{"compound": "Al2CdN4Si", "space_group": "#7", "method": "ML-r2SCAN shifted to the HSE06 gap+SOC", "Abbe number": 32.2}
{"compound": "HfMnO6Sr2", "space_group": "#225", "method": "ML-r2SCAN+U shifted to the HSE06 gap", "Abbe number": 20.6}
{"compound": "C5H4MnN2Se5", "space_group": "#4", "method": "ML-r2SCAN+rVV10 shifted to the HSE06 gap", "Abbe number": 7.8}
{"compound": "CaLiNO3", "space_group": "#174", "method": "ML-r2SCAN+U shifted to the HSE06 gap", "Abbe number": 35.5}
{"compound": "BaGa2GeSe6", "space_group": "#1", "method": "ML-r2SCAN shifted to the HSE06 gap", "Abbe number": 10.1}
{"compound": "C8H10O8As2U", "space_group": "#14", "method": "ML-r2SCAN+rVV10 shifted to the HSE06 gap", "Abbe number": 23.5}
{"compound": "K2O7W2", "space_group": "#2", "method": "ML-r2SCAN shifted to the HSE06 gap", "Abbe number": 30.8}
{"compound": "C13H12FNO4", "space_group": "#2", "method": "ML-r2SCAN+rVV10 shifted to the HSE06 gap", "Abbe number": 15.1}
{"compound": "C8H20N10Cu", "space_group": "#14", "method": "ML-r2SCAN+rVV10 shifted to the HSE06 gap", "Abbe number": 48.0}
{"compound": "CaF17La3Sr3", "space_group": "#159", "method": "ML-r2SCAN shifted to the HSE06 gap+SOC", "Abbe number": 96}
{"compound": "AlLaO6SiSr", "space_group": "#216", "method": "ML-r2SCAN shifted to the HSE06 gap", "Abbe number": 53.3}
{"compound": "Ag5ClF4", "space_group": "#87", "method": "ML-r2SCAN shifted to the HSE06 gap", "Abbe number": 17.1}
{"compound": "TiSnO4", "space_group": "Pc", "method": "ML-r2SCAN shifted to the HSE06 gap", "Abbe number": 24.3}
{"compound": "IIrTe", "space_group": "#11", "method": "ML-r2SCAN+rVV10 shifted to the HSE06 gap", "Abbe number": 6.3}
{"compound": "AgHgBr3", "space_group": "Cmc21", "method": "ML-r2SCAN+rVV10 shifted to the HSE06 gap", "Abbe number": 10.9}
{"compound": "AlBN2", "space_group": "#26", "method": "ML-r2SCAN shifted to the HSE06 gap", "Abbe number": 49.8}